formula & symmetry & system & theory & median speed of heat-carrying phonons [km s⁻¹] \\
\hline
BaPrAgS3 & Cmcm & at 300 K & ML-r²SCAN & 1.91 \\
monoclinic BiO3Sc3 & C2/m, No. 12 & at 300 K & ML-r²SCAN & 2.57 \\
trigonal Ca2Te3Yb & P-3m1, No. 164 & at 300 K & ML-r²SCAN+rVV10 & 1.75 \\
orthorhombic AlBCaO4 & Ccc2, No. 37 & at 300 K & ML-r²SCAN & 3.38 \\
Ca6Zn3BiRhO12 & C2/c & at 300 K & ML-r²SCAN & 2.74 \\
orthorhombic Ba3GeH2 & Cmcm, No. 63 & at 300 K & ML-r²SCAN & 1.49 \\
triclinic AlCoO8W2 & P-1, No. 2 & at 300 K & ML-r²SCAN & 2.94 \\
CuGaTeSe & Cc & at 300 K & ML-r²SCAN & 2.18 \\